Estimates for ideal, clean interfaces

{"compound": "B13C2(0001) (R-3m) on top of zirconium diboride (0001) (P6/mmm)", "method": "surrogate r2SCAN+rVV10", "work of separation [J/m²]": 5.46}
{"compound": "palladium(110) (Fm-3m) on top of CoPt(101) (P4/mmm)", "method": "surrogate r2SCAN+rVV10", "work of separation [J/m²]": 3.2}
{"compound": "Ce(111) on B-ended MgB2(0001) (aluminium diboride structure)", "method": "surrogate r2SCAN+rVV10", "remark": "this method has passed no lab check, and failed one on pairs that react", "work of separation [J/m²]": 5.4}
{"compound": "RbTmO2(0001) (R-3m) on top of Sr3Sn2O7(100) (Cmcm)", "method": "surrogate r2SCAN+rVV10", "work of separation [J/m²]": 0.39}
{"compound": "CuAu(110) (P4/mmm) on top of Ge4As2Te7(0001) (R-3m)", "method": "surrogate r2SCAN+rVV10", "remark": "this method failed a lab check: work of separation", "work of separation [J/m²]": 1.17}
{"compound": "YPt3(110) (Pm-3m) on top of bismuth oxybromide (001) (P4/nmm)", "method": "surrogate r2SCAN+rVV10", "remark": "this method failed a lab check: work of separation", "work of separation [J/m²]": 0.86}
{"compound": "palladium(111) on an aluminum nitride (11−20) substrate", "method": "surrogate r2SCAN+rVV10", "remark": "this method failed its lab check", "work of separation [J/m²]": 2.35}
{"compound": "nickel(110) (Fm-3m) on top of tantalum carbide (100) (Fm-3m)", "method": "surrogate r2SCAN+rVV10", "work of separation [J/m²]": 2.99}
{"compound": "Ba2Nb5O9(001) (P4/mmm) on top of palladium diselenide (001) (Pbca)", "method": "surrogate r2SCAN+rVV10", "remark": "this method failed a lab check: work of separation", "work of separation [J/m²]": 1.32}
{"compound": "rubidium fluoride (100) (Fm-3m) on top of La3TaO7(001) (Cmcm)", "method": "surrogate r2SCAN+rVV10", "work of separation [J/m²]": 0.55}
{"compound": "I-42d CuGaSe2(103) on Pnma K2SO4(100)", "method": "surrogate r2SCAN+rVV10", "work of separation [J/m²]": 0.38}
{"compound": "yttrium monosilicide (111) (Cmcm) on top of lanthanum scandate (001) (Pnma)", "method": "surrogate r2SCAN+rVV10", "remark": "this method failed a lab check: work of separation", "work of separation [J/m²]": 1.81}
{"compound": "platinum(100) (Fm-3m) on top of niobium monoboride (111) (Cmcm)", "method": "surrogate r2SCAN+rVV10", "work of separation [J/m²]": 5.67}
{"compound": "ruthenium(10-10) (P6_3/mmc) on top of thorium diselenide (101) (Pnma)", "method": "surrogate r2SCAN+rVV10", "remark": "this method failed a lab check: work of separation", "work of separation [J/m²]": 2.44}
{"compound": "tungsten diboride (0001) (P6_3/mmc) on top of dysprosium dihydride (111) (Fm-3m)", "method": "surrogate r2SCAN+rVV10", "work of separation [J/m²]": 2.99}
{"compound": "niobium phosphide (101) (I4_1md) on top of Ag3Sn(100) (Pmmn)", "method": "surrogate r2SCAN+rVV10", "work of separation [J/m²]": 2.06}